Task: estimate the ML-r2SCAN meta-GGA result for AlB2P3 (Imm2) (at 300 K).
Answer: ρc_v 1.97 MJ/(m³ K)

Q: What does ML-r2SCAN meta-GGA give for Al₃ZnGaP₄Se (P1̄, no. 2) (at 300 K)?
A: The ρc_v is 1.70 MJ/(m³ K).

Q: What does ML-r2SCAN meta-GGA give for CaLa₂HfO₆ (R3, no. 146) (at 300 K)?
A: The ρc_v is 2.30 MJ/(m³ K).

Q: What does ML-r2SCAN+rVV10 give for InLuS3 (P21/m) (at 300 K)?
A: The ρc_v is 1.50 MJ/(m³ K).

Task: estimate the ML-r2SCAN meta-GGA result for RbTlAgF6 (Cm) (at 300 K).
Answer: ρc_v 2.15 MJ/(m³ K)

Task: estimate the ML-r2SCAN meta-GGA result for chromium(VI) oxide (P3₁12, no. 151) (at 300 K).
Answer: ρc_v 2.02 MJ/(m³ K)

Q: What does ML-r2SCAN meta-GGA give for Ca₂CuZrO₆ (P2₁/c, no. 14) (at 300 K)?
A: The ρc_v is 2.81 MJ/(m³ K).

Task: estimate the ML-r2SCAN+U result for RaSiO₃ (Pm3̄m, no. 221) (at 300 K).
Answer: ρc_v 2.76 MJ/(m³ K)

Q: What does ML-r2SCAN+rVV10 give for Sr₃MgCd₂Te₂Se₄ (I4̄, no. 82) (at 300 K)?
A: The ρc_v is 1.29 MJ/(m³ K).

Q: What does ML-r2SCAN+U+rVV10 give for SrBr2 (P-3m1) (at 300 K)?
A: The ρc_v is 1.12 MJ/(m³ K).

Task: estimate the ML-r2SCAN meta-GGA result for Mg3PN (Pnma) (at 300 K).
Answer: ρc_v 2.32 MJ/(m³ K)

Task: estimate the ML-r2SCAN+U result for Y₇AlW₈O₃₂ (Fmm2, no. 42) (at 300 K).
Answer: ρc_v 2.53 MJ/(m³ K)

Q: What does ML-r2SCAN meta-GGA give for La₂CuTiSe₅ (Cmc2₁, no. 36) (at 300 K)?
A: The ρc_v is 1.70 MJ/(m³ K).

Q: What does ML-r2SCAN meta-GGA give for NaNbN₂ (R3, no. 146) (at 300 K)?
A: The ρc_v is 2.19 MJ/(m³ K).

Q: What does ML-r2SCAN+rVV10 give for CaGa₂Se₂O₂ (Cccm, no. 66) (at 300 K)?
A: The ρc_v is 1.94 MJ/(m³ K).

Q: What does ML-r2SCAN meta-GGA give for Zn₂TeO₅ (P2₁, no. 4) (at 300 K)?
A: The ρc_v is 2.73 MJ/(m³ K).

Task: estimate the ML-r2SCAN+U result for Mg₇PtMo₁₆O₃₂ (P1, no. 1) (at 300 K).
Answer: ρc_v 2.59 MJ/(m³ K)

Q: What does ML-r2SCAN meta-GGA give for Na₂AsPPb₂O₁₀ (P2₁, no. 4) (at 300 K)?
A: The ρc_v is 2.28 MJ/(m³ K).

Q: What does ML-r2SCAN+U give for MnFeAlO₄ (Imma, no. 74) (at 300 K)?
A: The ρc_v is 2.93 MJ/(m³ K).

Task: estimate the ML-r2SCAN meta-GGA result for UCuO₄ (F4̄3m, no. 216) (at 300 K).
Answer: ρc_v 2.36 MJ/(m³ K)

Q: What does ML-r2SCAN+rVV10 give for Ra₃TaAs₃O (Pnma, no. 62) (at 300 K)?
A: The ρc_v is 1.17 MJ/(m³ K).

Task: estimate the ML-r2SCAN meta-GGA result for Sr₂OS (Cmc2₁, no. 36) (at 300 K).
Answer: ρc_v 1.59 MJ/(m³ K)

Q: What does ML-r2SCAN meta-GGA give for ZrSn₂O₆ (P4₂/mnm, no. 136) (at 300 K)?
A: The ρc_v is 2.51 MJ/(m³ K).

Task: estimate the ML-r2SCAN+rVV10 result for AuInSe₂ (P4̄m2, no. 115) (at 300 K).
Answer: ρc_v 1.44 MJ/(m³ K)